Estimated by a model fitted to DFT

At the estimated HSE06 level, Fe on the Y site next to a vacancy on the Y sublattice in cubic Y<sub>2</sub>O<sub>3</sub> shows a binding energy (positive if they attract) (Fe_Y(0) + v_Y(-2) → Fe_Y–v_Y(-2)) of 0.84 eV.
At the ML-predicted HSE06 level, diffusion of interstitial S in WSe<sub>2</sub> in #194 (bulk 2H, q = +2) shows a migration barrier of 1.23 eV.